Calculated results with some random noise added

Task: estimate the approximate HSE06 result for the nearest-neighbour configuration of C at a site normally held by O and C substituting for O in o-HfO2 (Pca21) (remark: the host may rearrange around C_O–C_O(+6); C_O–C_O(+6) may not be converged; a level of C_O–C_O may be missing).
Answer: charge-conserving binding energy for C_O(+3) + C_O(+3) → C_O–C_O(+6) 1.9 eV

Task: estimate the approximate r2SCAN result for K in interstitial configuration [+1] in SiC (3C, unpaired electrons: 2) (remark: If the spin changes on the way, to 0 unpaired electrons, the barrier in r2SCAN could be as low as 1.42 eV; If the spin changes on the way, to 0 unpaired electrons, the barrier in HSE06 could be as low as 1.24 eV).
Answer: migration enthalpy (in all three dimensions) 1.5 eV